{"compound": "orthorhombic CoSiZr", "space_group": "Cmm2", "method": "ML-r2SCAN", "shear modulus [GPa]": 102}
{"compound": "La2BiO5", "space_group": "C2", "method": "ML-r2SCAN", "shear modulus [GPa]": 39}